{"formula": "ordered CsMg0.5Cd0.5P", "sg": "P-4m2", "xc": "ML-r2SCAN+rVV10", "electron effective mass [m₀]": 0.244}
{"formula": "YGa2N3", "sg": "Cmc21", "xc": "ML-r²SCAN", "electron effective mass [m₀]": 0.30}
{"formula": "C10H18Br2O8Zn", "sg": "P21/c", "xc": "ML-r2SCAN+rVV10", "electron effective mass [m₀]": 6.8}
{"formula": "C6H6WBrN4O4", "sg": "P-1", "xc": "ML-r2SCAN+rVV10", "electron effective mass [m₀]": 6.5}
{"formula": "Tl2CuZnScSe4", "sg": "R3m", "xc": "ML-r²SCAN", "electron effective mass [m₀]": 0.51}
{"formula": "Cs2LuYSi2S8", "sg": "C2", "xc": "ML-r2SCAN+rVV10", "electron effective mass [m₀]": 1.10}
{"formula": "Ba2MgSi2O7", "sg": "I4/mmm", "xc": "ML-r²SCAN", "electron effective mass [m₀]": 0.51}
{"formula": "NaBiHgF6", "sg": "P-31c", "xc": "ML-r²SCAN", "electron effective mass [m₀]": 1.02}